Machine-learning estimates, not calculations

surrogate r2SCAN+rVV10 gives the rock salt-structured BaO(110)–V(110) interface (remark: this method failed a lab check: a work of adhesion's change between two substrates) a work of separation of 1.8 J/m².
surrogate r2SCAN+rVV10 predicts that P63/mmc Zr(0001) on Im-3m Ir3Ge7(100) has a work of separation of 3.6 J/m².
surrogate r2SCAN+rVV10 predicts that Pm-3m YAg(111) on Pm-3m CoAl(110) has a work of separation of 2.7 J/m².
surrogate r2SCAN+rVV10 predicts that ZrMo₂(110) [Fd3̄m]/ThSe₂(101) [Pnma] (remark: this method failed a lab check: work of separation) has a work of separation of 1.9 J/m².